Predictions of a model fitted to DFT for known or invented materials (not calculations)

When Nd2Ta2O7Cl2 (space group C2/m) is calculated with ML-r²SCAN, the mean lattice thermal conductivity with one isotope of each element at 300 K by the Boltzmann equation in r2SCAN is 6.8 W/(m K). When KAuSe (space group Cmcm) (at 300 K) is calculated with ML-r²SCAN+rVV10, the isotopically pure lattice thermal conductivity is 1.04 W/(m K). We ran ML-r²SCAN on La₂LuScO₆ (space group C222) (at a temperature of 300 K) and found that its isotopically pure lattice thermal conductivity is 3.12 W/(m K). We ran ML-r²SCAN+rVV10 on SiGeP₂S₆ (space group Pnma) (at a temperature of 300 K) and found that its isotopically pure lattice thermal conductivity is 1.57 W/(m K). When Zn₂SnSiAs₄ (space group I-4) is calculated with ML-r²SCAN, the mean lattice thermal conductivity with one isotope of each element at 300 K by the Boltzmann equation in r2SCAN is 16.0 W/(m K). We ran ML-r²SCAN on Na₉Al₂V₃Se₁₂S₂ (space group P2/c) (at a temperature of 300 K) and found that its isotopically pure lattice thermal conductivity is 0.54 W/(m K). We ran ML-r²SCAN+U on MgCoCuO₃ (space group P-1) (at a temperature of 300 K) and found that its isotopically pure lattice thermal conductivity is 21.1 W/(m K). When NaLi₇Sb₂P₂O₁₃ (space group Pna2₁) is calculated with ML-r²SCAN, the mean lattice thermal conductivity with one isotope of each element at 300 K by the Boltzmann equation in r2SCAN is 2.21 W/(m K).